A fitted model's guesses for known or invented materials (not first-principles results).

When Y₃NbIrRuO₆ (P-4m2) is calculated with ML-r²SCAN+rVV10, the enthalpy of formation is -2.8 eV per atom.
When AlPON₂ (Cc) is calculated with ML-r2SCAN, the enthalpy of formation is -1.6 eV per atom.
When Ta2Ti8BiRu8W (Pccm) is calculated with ML-r2SCAN, the enthalpy of formation is -0.6 eV per atom.
We ran ML-r²SCAN+rVV10 on Cs₂InB₂ (R-3m) and found that its enthalpy of formation is -0.1 eV per atom.
When Y₂Ni₅B₄ (C2/m) is calculated with ML-r2SCAN, the enthalpy of formation is -0.5 eV per atom.
We ran ML-r²SCAN0 on Sr₂Ag(AsO₄)₂ (C2/m) and found that its enthalpy of formation is -1.9 eV per atom.
We ran ML-r2SCAN on Zr2Al4Ge2B (Amm2) and found that its enthalpy of formation is -0.4 eV per atom.
We ran ML-r2SCAN on LiNd₂OsO₆ (P3) and found that its enthalpy of formation is -2.6 eV per atom.
When TiSn₂O₄ (P4₂/mbc) is calculated with ML-r²SCAN+U+rVV10, the enthalpy of formation is -2.2 eV per atom.
When SrSn₃I₈ (R-3m) is calculated with ML-r²SCAN+rVV10, the enthalpy of formation is -0.9 eV per atom.
We ran ML-r2SCAN on Ce₄ScFe₆Sn₁₆Pt₆ (Imm2) and found that its enthalpy of formation is -0.5 eV per atom.
We ran ML-r2SCAN on SrZr₃O (Cmcm) and found that its enthalpy of formation is -1.0 eV per atom.
We ran ML-r2SCAN on CrIrAl6 (I4/mcm) and found that its enthalpy of formation is -0.4 eV per atom.
When MnAlCuSiO₆ (C2/m) is calculated with ML-r²SCAN+U, the enthalpy of formation is -2.4 eV per atom.
We ran ML-r²SCAN+rVV10 on Al₂SiS (P-4m2) and found that its enthalpy of formation is -0.4 eV per atom.
When CoGa₂Te₂Se₂ (Fddd) is calculated with ML-HSE06, the enthalpy of formation is -0.5 eV per atom.
We ran ML-r2SCAN on BeAlBO₄ (Pc) and found that its enthalpy of formation is -2.9 eV per atom.
When LaMg₂In₁₂Se₁₈ (Fmm2) is calculated with ML-r2SCAN, the enthalpy of formation is -0.8 eV per atom.
We ran ML-r2SCAN on SrCu4Ag (F-43m) and found that its enthalpy of formation is 0.0 eV per atom.
We ran ML-r2SCAN on Cr₆CN₂ (P-31m) and found that its enthalpy of formation is -0.3 eV per atom.
We ran ML-r²SCAN+rVV10 on Ge₂TeS₂ (Cc) and found that its enthalpy of formation is -0.2 eV per atom.
When FeGa₆Sn₂ (P-62m) is calculated with ML-PBEsol, the enthalpy of formation is 0.0 eV per atom.
We ran ML-r²SCAN+U on Sc₂WO₆ (P4₂/mnm) and found that its enthalpy of formation is -3.2 eV per atom.
We ran ML-r2SCAN on Ba₂In₂Sn₁₀Ir (R3m) and found that its enthalpy of formation is -0.2 eV per atom.